Machine-learning estimates, not calculations

The Li<sub>i</sub>-Mn<sub>i</sub> associate in theta-Al<sub>2</sub>O<sub>3</sub> was studied in ML-HSE06 hybrid DFT, where its E<sub>bind</sub> (neutral defects, energy released on pairing) equals 1.32 eV.
Within surrogate HSE06 hybrid DFT, the Fe<sub>i</sub>-Li<sub>i</sub> associate in alpha-quartz SiO<sub>2</sub> (remark: shallow levels aren't counted) is found to have a (2+/3+) level relative to the valence band maximum of 0.77 eV.
Within estimated HSE06 hybrid DFT, the Nb<sub>Ca</sub>-Se<sub>F</sub> associate in CaF<sub>2</sub> [Fm-3m, No. 225] is found to have an E<sub>bind</sub> (E<sub>F</sub> at the CBM, energy released on pairing) of 0.52 eV.
Within estimated HSE06 hybrid DFT, Mo on Zn's site next to interstitial Ni in wurtzite ZnO [P63mc] is found to have an E<sub>bind</sub> (Mo<sub>Zn</sub><sup>2+</sup> + Ni<sub>i</sub><sup>+</sup> → (Mo<sub>Zn</sub>-Ni<sub>i</sub>)<sup>3+</sup>, energy released on pairing) of -1.07 eV.
N migration by the interstitial mechanism in HfO2 [Pca21] (polar orthorhombic, charge -3) was studied in ML-r2SCAN meta-GGA, where its migration barrier equals 1.32 eV.
Within surrogate HSE06 hybrid DFT, the P<sub>Si</sub>-Sn<sub>Si</sub> associate in beta-Si<sub>3</sub>N<sub>4</sub> is found to have an E<sub>bind</sub> (neutral defects, energy released on pairing) of 0.45 eV.
Within estimated HSE06 hybrid DFT, the Ca<sub>Ga</sub>-Si<sub>N</sub> associate in wurtzite GaN is found to have an E<sub>bind</sub> (Ca<sub>Ga</sub><sup>-</sup> + Si<sub>N</sub><sup>-</sup> → (Ca<sub>Ga</sub>-Si<sub>N</sub>)<sup>2-</sup>, energy released on pairing) of -0.91 eV.
Within surrogate HSE06 hybrid DFT, As on Ge's site next to C on O's site in α-quartz GeO2 [P3121] (remark: shallow levels aren't counted) is found to have a (-/0) level's depth below the conduction band minimum of 1.17 eV.
Ru migration by the interstitial mechanism in BN [P63/mmc] (hexagonal, charge +2) was studied in ML-HSE06 hybrid DFT, where its migration barrier equals 0.82 eV.
Within ML-estimated HSE06 hybrid DFT, S on Ge's site next to Te on Ge's site in diamond-cubic Ge [Fd-3m] is found to have an E<sub>bind</sub> (S<sub>Ge</sub><sup>0</sup> + Te<sub>Ge</sub><sup>2+</sup> + 2 e⁻ → (S<sub>Ge</sub>-Te<sub>Ge</sub>)<sup>0</sup>, energy released on pairing) of 1.67 eV.
The N<sub>Te</sub>-Ta<sub>Zn</sub> associate in zinc-blende ZnTe was studied in estimated HSE06 hybrid DFT, where its E<sub>bind</sub> (N<sub>Te</sub><sup>-</sup> + Ta<sub>Zn</sub><sup>0</sup> → (N<sub>Te</sub>-Ta<sub>Zn</sub>)<sup>-</sup>, energy released on pairing) equals 0.42 eV.
Within estimated r2SCAN meta-GGA, diffusion of interstitial cobalt in bixbyite Sc<sub>2</sub>O<sub>3</sub> (2+ charge state) is found to have a migration barrier of 1.43 eV.
Y on In's site next to interstitial N in bixbyite In2O3 [Ia-3] was studied in surrogate HSE06 hybrid DFT, where its E<sub>bind</sub> (Y<sub>In</sub><sup>0</sup> + N<sub>i</sub><sup>2+</sup> → (Y<sub>In</sub>-N<sub>i</sub>)<sup>2+</sup>, energy released on pairing) equals 0.21 eV.
Interstitial Cl next to interstitial Ni in zinc-blende GaP [F-43m] was studied in ML-HSE06 hybrid DFT (remark: shallow levels aren't counted), where its (0/+) level's depth below the conduction band minimum equals 1.14 eV.
Bi on Si's site next to Pd on Si's site in diamond cubic Si [Fd-3m] was studied in surrogate HSE06 hybrid DFT, where its E<sub>bind</sub> (Bi<sub>Si</sub><sup>0</sup> + Pd<sub>Si</sub><sup>-</sup> → (Bi<sub>Si</sub>-Pd<sub>Si</sub>)<sup>-</sup>, energy released on pairing) equals 0.79 eV.
The Ge<sub>Si</sub>-Mn<sub>i</sub> associate in 4H-SiC was studied in estimated HSE06 hybrid DFT (remark: shallow levels aren't counted), where its (0/+) level relative to the valence band maximum equals 2.04 eV.
The C<sub>O</sub>-Li<sub>i</sub> associate in monoclinic ZrO<sub>2</sub> was studied in estimated HSE06 hybrid DFT, where its E<sub>bind</sub> (neutral defects, energy released on pairing) equals 2.6 eV.
Within ML-estimated r2SCAN meta-GGA, vacancy-mediated sulfur diffusion on the selenium sublattice in zinc-blende ZnSe (1+ charge state) is found to have a migration barrier of 1.9 eV.
Within ML-estimated HSE06 hybrid DFT, the Te<sub>As</sub>-N<sub>i</sub> associate in zinc-blende GaAs [F-43m, No. 216] (remark: shallow levels aren't counted) is found to have a (0/+) level relative to the valence band maximum of 0.18 eV.
Within estimated HSE06 hybrid DFT, Sn on Ti's site next to interstitial Ti in rutile TiO2 [P42/mnm] (remark: shallow levels aren't counted) is found to have a (3+/4+) level's depth below the conduction band minimum of 0.75 eV.
The Cu<sub>Sn</sub>-Sb<sub>Sn</sub> associate in rutile SnO<sub>2</sub> was studied in surrogate HSE06 hybrid DFT, where its E<sub>bind</sub> (Cu<sub>Sn</sub><sup>2-</sup> + Sb<sub>Sn</sub><sup>+</sup> → (Cu<sub>Sn</sub>-Sb<sub>Sn</sub>)<sup>-</sup>, energy released on pairing) equals 1.08 eV.
Vacancy-mediated aluminum diffusion on the carbon sublattice in diamond-cubic C (1- charge state) was studied in ML-predicted r2SCAN meta-GGA, where its migration barrier equals 8.06 eV.
Within ML-HSE06 hybrid DFT, the C<sub>S</sub>-Na<sub>Zn</sub> associate in zinc-blende ZnS is found to have an E<sub>bind</sub> (C<sub>S</sub><sup>-</sup> + Na<sub>Zn</sub><sup>-</sup> → (C<sub>S</sub>-Na<sub>Zn</sub>)<sup>2-</sup>, energy released on pairing) of -0.08 eV.
Within ML-r2SCAN meta-GGA, diffusion of interstitial nitrogen in β-Ga<sub>2</sub>O<sub>3</sub> (1- charge state) is found to have a migration barrier of 1.26 eV.
Within surrogate HSE06 hybrid DFT, Ag on Hf's site next to Sc on Hf's site in HfZrO4 [Pc] (an ordered alloy) is found to have an E<sub>bind</sub> (neutral defects, energy released on pairing) of 0.82 eV.
Ca on Ce's site next to Mn on Ce's site in ceria (CeO2) [Fm-3m] was studied in ML-estimated HSE06 hybrid DFT (remark: shallow levels aren't counted), where its (2-/-) level relative to the valence band maximum equals 1.43 eV.
The Fe<sub>Al</sub>-Te<sub>N</sub> associate in wurtzite AlN was studied in ML-estimated HSE06 hybrid DFT (remark: shallow levels aren't counted), where its (0/+) level relative to the valence band maximum equals 2.65 eV.
The In<sub>Si</sub>-Sn<sub>Si</sub> associate in zinc-blende SiGe [F-43m, No. 216] (modeled as an ordered alloy) was studied in ML-estimated HSE06 hybrid DFT, where its E<sub>bind</sub> (neutral defects, energy released on pairing) equals -0.08 eV.
Within surrogate HSE06 hybrid DFT, Br on O's site next to interstitial H in wurtzite BeO [P63mc] is found to have an E<sub>bind</sub> (Br<sub>O</sub><sup>+</sup> + H<sub>i</sub><sup>+</sup> → (Br<sub>O</sub>-H<sub>i</sub>)<sup>2+</sup>, energy released on pairing) of -0.37 eV.
The Lu<sub>Zn</sub>-V<sub>Zn</sub> associate in InGaZnO<sub>4</sub> [P2/m, No. 10] (modeled as an ordered alloy) was studied in surrogate HSE06 hybrid DFT, where its E<sub>bind</sub> (neutral defects, energy released on pairing) equals 2.55 eV.